ML-HSE06 hybrid DFT predicts that lithium replacing magnesium (LiMg) in MgZnTe2 (Cmcm) (remark: further charges may be stable) has a transition level above valence band (0/-1) of 0.21 eV.

ML-r2SCAN with HSE06 band edges gives N on O's site in Ba2ZnGe2O7 (P-421m) (remark: further charges may be stable) a transition level above valence band (0/-1) of 2.23 eV.

ML-HSE06 hybrid DFT gives Cs vacancy in Cs5K5Br4Cl2O3 (Immm) (remark: further charges may be stable) a transition level above valence band (0/-1) of 0.77 eV.

ML-r2SCAN with HSE06 band edges gives Mg on Ga's site in CuGaTeS (Cc) (remark: further charges may be stable) a transition level above valence band (0/-1) of 0.02 eV.

ML-r2SCAN+rVV10 with HSE06 band edges gives palladium replacing cadmium (PdCd) in Cd2GeSiAs4 (I-4) (remark: further charges may be stable) a transition level above valence band (0/-1) of 0.42 eV.

ML-r2SCAN with HSE06 band edges gives a hydrogen interstitial (H_i) in ZnMo2O7 (P21) (remark: further charges may be stable) a transition level above valence band (0/-1) of 4.52 eV.

ML-r2SCAN+rVV10 with HSE06 band edges gives I on Mo's site in MoS2 (R3m) (remark: further charges may be stable) a transition level above valence band (0/-1) of 0.76 eV.

ML-DD-RSH-CAM gives nitrogen replacing oxygen (N_O) in Ag2VO2(AsO4) (P-1) (remark: further charges may be stable) a transition level above valence band (0/-1) of 2.15 eV.

ML-r2SCAN+rVV10 with HSE06 band edges predicts that hafnium replacing zirconium (HfZr) in ZrS2 (R-3m) (remark: further charges may be stable) has a transition level above valence band (0/-1) of 2.02 eV.

ML-HSE06 hybrid DFT gives magnesium replacing aluminum (MgAl) in zinc-blende AlN (remark: further charges may be stable) a transition level above valence band (0/-1) of 0.84 eV.

ML-r2SCAN with HSE06 band edges gives S on F's site in BaZrF6 (Cmme) (remark: further charges may be stable) a transition level above valence band (0/-1) of 4.72 eV.

ML-r2SCAN with HSE06 band edges gives a barium vacancy (VBa) in Ba2SeO3 (P21/c) (remark: further charges may be stable) a transition level above valence band (0/-1) of 0.69 eV.

ML-HSE06 hybrid DFT gives nickel replacing scandium (NiSc) in Ca3ScAlSb4 (P1) (remark: further charges may be stable) a transition level above valence band (0/-1) of 0.00 eV.

ML-r2SCAN with HSE06 band edges predicts that nitrogen replacing selenium (NSe) in AgLiCdSiSe4 (I-4) (remark: further charges may be stable) has a transition level above valence band (0/-1) of 0.46 eV.

ML-DD-RSH-CAM gives a copper vacancy (VCu) in Cu3In2AlO6 (P1) (remark: further charges may be stable) a transition level above valence band (0/-1) of 0.64 eV.

ML-HSE06 hybrid DFT gives bromine replacing sulfur (BrS) in Ag3PS4 (Pmn21) (remark: further charges may be stable) a transition level above valence band (0/-1) of 1.33 eV.